## Nb4Be5B3 (P2/m)
ML-PBEsol results
room-temperature resistivity: 15.7 μΩ·cm

## ZnGaIO6 (P42nm)
ML-r2SCAN+rVV10 results
hole effective mass mh*: 2.32 m₀

## glassy 65.6ZnO·18.8WO3·11.5PbO·4.2In2O3
ML-r2SCAN+rVV10 results
remark: a learned potential made the glass
Young's modulus of elasticity: 64 GPa

## Bi2CuF12 (P-1)
ML-HSE06 results
predicted band gap: 2.95 eV